Ga1 S3 Sb1 (P-3m1) by ML-rev-vdW-DF2 -> predicted band gap 0.2 eV
Li1 Sn1 Te2 (R-3m), (10-11) slab by ML-r2SCAN+rVV10 -> surface energy 0.4 J/m²
LaWN3 (C2/c), W on N's site, in the growth that favours it most by ML-r2SCAN with HSE06 band edges (remark: further charges may be stable) -> formation energy with Fermi level in mid gap 4.1 eV
zirconium disulfide monolayer supported on antimony(01-12) by ML-r2SCAN+rVV10 with HSE06 band edges (remark: this method failed a lab check) -> electron barrier 0.3 eV
C1 Ga1 Nb1 V1 (P6_3mc), (10-13) slab by ML-r2SCAN -> work function 4.0 eV
Ge1 Sr1 Zn1 (Imm2), (010) slab by ML-r2SCAN -> work function 2.5 eV
face-centered cubic gold(110)/orthorhombic Na2PtO2(001) by ML-r2SCAN+rVV10 with HSE06 band edges (remark: this method failed a lab check) -> electron barrier 2.4 eV
InGaAs (In content 62.5%)–indium phosphide heterointerface on GaAs(001) by ML-HSE06 + SOC (remark: this method failed a lab check) -> electron barrier from the first layer into the second 0.3 eV